ML estimates for known or invented materials (not simulated directly):

Calculations on Zn6InGe (P-6m2) with ML-r2SCAN yield a wavelength (dip in reflectance) of 630 nm. Calculations on LiY6Te8 (Fm-3m) with ML-r2SCAN+rVV10 yield a wavelength (dip in reflectance) of 692 nm. Calculations on Ti16ZnPdAu3 (P-1) with ML-r2SCAN yield a wavelength (dip in reflectance) of 429 nm. With ML-r2SCAN+rVV10, we obtain for Sr6PO2 (Pbcm) a wavelength (dip in reflectance) of 504 nm.